Estimates, from a fitted model

Ba0.97Sn0.03S | ML-estimated energy gap | 3.9 eV
CuVKO4 | ML-estimated energy gap | 2.0 eV